Surrogate-model predictions

| Crystal | Symmetry | Case | Theory | Remark | Result |
|---|---|---|---|---|---|
| silicon | - | interstitial Cu next to interstitial N | ML-estimated HSE06 | - | defect-pair binding energy for Cu_i(+1) + N_i(-1) → Cu_i–N_i(0) 1.48 eV |
| monoclinic HfO2 | P21/c | P at an O site paired with a vacant O site | ML-HSE06 | shallow levels aren't counted | thermodynamic -1/-2 level above the valence band 5.53 eV |
| wurtzite GaN | - | substitutional Zr on the Ga site and the O_N substitutional defect side by side | surrogate HSE06 | - | fixed-charge binding energy (q = +2) -0.49 eV |
| monoclinic ZrO2 | P21/c | interstitial F and the Ni interstitial on neighbouring sites | estimated HSE06 | - | binding energy with pair and constituents neutral 2.49 eV |
| alpha-Ge | - | Pt in place of one Ge atom paired with a H atom at an interstitial site | ML-HSE06 | - | charge-conserving binding energy for Pt_Ge(-1) + H_i(+1) → Pt_Ge–H_i(0) 1.27 eV |
| α-quartz SiO2 | P3221 | Li_Si-Sn_Si pair | ML-estimated HSE06 | - | binding energy at E_F = the conduction band's bottom -1.17 eV |
| 4H-SiC | P63mc | Mg-on-Si substitution adjacent to the S_C substitutional defect | ML-HSE06 | - | pair binding energy for a Fermi level at the valence band's top 0.86 eV |
| wurtzite BeO | - | 0 state of the Ge_Be–V_Be complex | ML-predicted HSE06 | - | migration enthalpy 2.29 eV |
| monoclinic Ga2O3 | - | 1NN complex of Ta substituting for Ga with interstitial Cu | surrogate HSE06 | - | binding energy associated with Ta_Ga(+2) + Cu_i(+1) → Ta_Ga–Cu_i(+3) -0.51 eV |
| θ-Al2O3 | - | interstitial Sb carrying total charge +1 | estimated r2SCAN | - | migration barrier 0.47 eV |
| AlN | - | -4 state of Sr substituting Al and migrating via a Al vacancy, wurtzite | ML-r2SCAN | - | diffusion barrier 3.01 eV |
| BN | F-43m | 1NN complex of Sn occupying one B site with As on the B sublattice | surrogate HSE06 | - | equilibrium binding energy at the conduction band's bottom 1.22 eV |
| diamond (C) | - | P in place of one C atom next to an extra, interstitial Cu atom | surrogate HSE06 | - | binding energy associated with P_C(+1) + Cu_i(+1) → P_C–Cu_i(+2) -1.3 eV |
| hexagonal La2O3 | - | F interstitial directly beside Cr at an interstitial site | surrogate HSE06 | shallow levels aren't counted | ε(-1/-2) referenced to the valence band edge 4.89 eV |
| zinc-blende ZnS | F-43m | Nb substituting for Zn adjacent to C substituting for S | surrogate HSE06 | - | complex binding energy for total charge 0 1.06 eV |
| rutile SnO2 | - | P on O's site next to S on O's site | ML-predicted HSE06 | - | binding energy for P_O(-1) + S_O(0) → P_O–S_O(-1) 0.28 eV |